# Machine-learning estimates

| Crystal | Space group | Functional | Electron effective mass in the ab plane [mₑ] |
|---|---|---|---|
| K3Sr2Br7 | I4/mmm, No. 139 | ML-r2SCAN+rVV10 | 0.4 |